Estimates from a network trained on simulations for materials that may not exist (not first-principles results)

CdIn2GeN4 [I-42m] by ML-DFT (r2SCAN) → largest shear d 7 pC/N
Cu3NbTeSe3 [R3m] by ML-DFT (r2SCAN) → largest shear d 6 pC/N
barium palladium molybdenum oxide (BaPdMoO6) [P312, no. 149] by ML-DFT (r2SCAN) → largest shear d 13 pC/N
bismuth copper aluminum sulfide (BiCu2AlS4) [I-42m, no. 121] by ML-r2SCAN+rVV10 and r2SCAN → largest shear d 50 pC/N
Na2SiSe3 [Cmc21] by ML-DFT (r2SCAN) → largest shear d 14 pC/N
beryllium zinc tin arsenide (BeZnSn2As4) [I-42m, no. 121] by ML-r2SCAN+rVV10 and r2SCAN → largest shear d 1.3 pC/N
Ca2HgGeO4 [Pc, no. 7] by ML-DFT (r2SCAN) → largest shear d 25 pC/N
sodium titanium sulfide (Na4TiS4) [P-421c, no. 114] by ML-DFT (r2SCAN) → largest shear d 9 pC/N
Co3Br2NO6 [Pm] by ML-r2SCAN+rVV10 and r2SCAN → largest shear d 10 pC/N
Ca2Mo3O8 [Cm] by ML-r2SCAN+U → largest shear d 11 pC/N
ordered Hf0.5Zr0.5S3 [Pm, no. 6] by ML-r2SCAN+rVV10 and r2SCAN → largest shear d 1.3 pC/N
zinc magnesium tin arsenide (ZnMgSn2As4) [I-4, no. 82] by ML-r2SCAN+rVV10 and r2SCAN → largest shear d 1.6 pC/N